Approximate values from a learned model for known or invented materials (not first-principles results).

NaMg₃₀AlO₃₂ [P4/mmm], at T = 300 K / ML-r²SCAN / isotopically pure lattice thermal conductivity 31.2 W/(m K)